Output of a DFT surrogate for known or invented materials

With ML-r²SCAN, we obtain for Ir3Ru2La8 (C2/m) a crystal binding energy relative to isolated atoms of 5.54 eV atom⁻¹. Calculations on Tl4Na3 (R-3m) with ML-r²SCAN yield a crystal binding energy relative to isolated atoms of 1.82 eV atom⁻¹. Calculations on Ba2Co8As (Amm2) with ML-r²SCAN yield a crystal binding energy relative to isolated atoms of 4.00 eV atom⁻¹. Calculations on GaRuU (P-62m) with ML-r²SCAN yield a crystal binding energy relative to isolated atoms of 5.35 eV atom⁻¹. Calculations on SnVFeCr (F-43m) with ML-r²SCAN yield a crystal binding energy relative to isolated atoms of 3.91 eV atom⁻¹. Calculations on Ru2W3Al (P21/c) with ML-r²SCAN yield a crystal binding energy relative to isolated atoms of 6.86 eV atom⁻¹. With ML-r²SCAN, we obtain for V3ZnO6 (R3) a crystal binding energy relative to isolated atoms of 5.64 eV atom⁻¹. With ML-r2SCAN+rVV10, we obtain for Y2GdSiI2Cl2 (I4) a crystal binding energy relative to isolated atoms of 4.61 eV atom⁻¹.